Estimates, from a fitted model

For each compound: ML-estimated isotropic shear modulus [GPa]; ML-estimated heat of formation [eV/atom]; ML-estimated fusion temperature [K]
Cs2CaF4 (I4/mmm): 16.4 -3.50 1127
Rb2ZrGeO5: 36.1 -2.64 1679
Dy4S4Se3: 30.5 -2.10 1663
SmTm4Ti4TlS16: 33.8 -1.82 1451
Sr2Hf7O16: 95 -3.80 2626
HfC0.8703N0.0967: 194 -1.18 3840
BeGeP2: 67 -0.36 1633
ZnNa2O4: 25.7 -1.30 918
ZnSc2O4: 78 -3.33 2346
BaSmBr5: 13.0 -2.38 963
ZrC0.8836Ru0.0564: 150 -1.01 3169
BaH13Br2N3: 9.4 -0.64 561
Y2Mn2S7: 31.6 -1.49 1376
PdN2: 76 0.36 1071
FeReSi (Cmcm): 149 -0.30 1958
Dy4ZrC4: 69 -0.70 2309
Zr5Ga3: 63 -0.59 1932
NaErHf2O6: 89 -3.57 2439
AsB2CoPt4 (I4/mcm): 53 -0.25 1246
AgCo0.2Mn0.8O2.058: 40.8 -1.31 1381
TbCuNi4: 66 -0.32 1563
K3PbBr5: 7.0 -1.63 770
NbBGe: 128 -0.59 2120
Al0.41In0.05Ga0.5292Zn0.0108N: 112 -1.05 2135
MnNi2: 78 -0.13 1562
Mg2Mn3Si4: 76 -0.27 1383
KRb2AsO4: 13.9 -1.98 1230
Y3Dy5O12: 67 -3.90 2557
BaCo2F6: 28.6 -2.95 1279
GdMn7NbP7: 78 -0.76 1563
Mn0.98Mg0.01Sr0.01C0.23Si0.77O3: 47.6 -2.55 1397
Tm2CdSi2: 61 -0.68 1780